Estimates, from a fitted model

Columns: ML-estimated formation energy [eV per atom]; ML-estimated volume per atom [Å³]
ThCs2F6: -3.82, 20.1
NpAgH4O5: -1.58, 10.91
PuSrO3: -3.45, 15.48
U2As3: -1.01, 22.0
U2Cs2S7: -1.58, 29.4
Lu6UO12 (R-3): -3.80, 13.61
Al3Th5: -0.36, 27.8
Np2O3: -3.44, 14.80
Bi14U5O36: -2.05, 15.12
CaUO4: -3.44, 13.30
AmBa2Cl7: -2.71, 28.0
Th3TbSb5: -1.11, 28.5
Au5Pa: -0.30, 18.72
USO5: -2.40, 14.90
PuClS: -2.34, 22.8
UNiO4: -2.61, 12.05
Cl5Pu: -1.67, 29.6
Cu5Th: -0.15, 15.30
Pu2Te7O15: -1.70, 15.45
PuO: -3.01, 15.12
Ag4NpB5: -0.10, 12.82
PuCaS3: -2.08, 23.3